To the reader: each result here is what a machine-learned model estimates the named functional would give, not a calculation or measurement. Some random noise has been added.

For the pair binding energy (energy of the isolated neutral defects minus that of the neutral pair) of interstitial Co and Hf at an interstitial site in adjacent positions in the SiGe, ordered as zinc blende (the real alloy is random) lattice, ML-HSE06 yields about 1.57 eV.
The ML-HSE06 defect binding energy (pair and separate parts all uncharged, positive means bound) for In0.5Ga0.5As, with In and Ga in alternate (001) planes (the real alloy is mostly random) containing one Cu atom in an interstitial position and an extra W atom between lattice sites as nearest neighbours is about 0.7 eV.
Going by ML-r2SCAN+rVV10, the relaxed work of separation (impurity left on the energetically preferred surface) for Al(001) on NaF(110) (rock salt structure) with 9.0e14 atoms/cm² of C between them (remark: this method failed a lab check: a work of adhesion's change between two substrates) should be about 0.87 J/m².
Question: For Ni(001) in contact with corundum-type Al2O3(11-20) across an interface containing B at an areal density of 9.8 nm^-2 (remark: not checked against measurements), what is the work of separation in ML-r2SCAN? Answer: about 1.11 J/m2.
For reference, the ML-r2SCAN segregation energy (best interface site versus semiconductor bulk, negative values favour pile-up) for the Ca/Si(111) interface with one Ru atom in an interstitial position (remark: an idealized interface) is -0.7 eV.
Our ML-HSE06 estimate of the defect-defect binding energy for a pair of adjacent defects in bulk hexagonal BN comprising the Nb_B substitutional defect and the B vacancy (remark: all defects neutral) is 7.11 eV.
Result for Mo(110) on A-type sesquioxide-type La2O3(0001) with N at an areal density of 3.7 nm^-2 where the two meet (remark: not checked against measurements), ML-r2SCAN level, relaxed separation work: about 1.19 J/m2.
In the ML-r2SCAN+rVV10 description of an interface holding 1.05 ML of C between Ag(001) and SnO2(101) (rutile structure) (remark: this method failed a lab check: a work of adhesion's change between two substrates), the relaxed work of separation (impurity left on the energetically preferred surface) is 0.54 J/m2.
If ML-HSE06 is used for a defect pair in Si with substitutional Hf on the Si site next to an interstitial F atom, the resulting defect binding energy (pair and separate parts all uncharged, positive means bound) is 1.1 eV.
Here the segregation energy (energy change on moving the dopant from inside the semiconductor to its most stable interface site) for one Sn atom in place of a host Ge atom at an interface site in the HfSi2/Ge(110) stack (remark: an idealized interface) is given by ML-r2SCAN as -0.25 eV.
For the vacancy-centred BiV cluster in germanium with the Co_i defect attached, ML-HSE06 gives the interstitial trapping energy (energy before capture minus energy after, neutral charge states throughout) as 2.9 eV.
